# Machine-learning estimates for materials that may not exist

glassy Ge20As30Sb14S36
functional: ML-r2SCAN with HSE06's shift
remark: a learned potential made the glass; this method failed a lab check
predicted Tauc gap: 1.0 eV

glassy As24Sb11Se65
functional: ML-r2SCAN+rVV10
remark: a learned potential made the glass
formation energy relative to the pure elements: -0.1 eV per atom

indium orthophosphate [Cmcm], (001) surface plane, from the bulk band edges
functional: ML-DFT-HSE06
ionisation energy: 7.2 eV

Fe2HgTe2As3 [R3]
functional: ML-r2SCANh
static k value: 32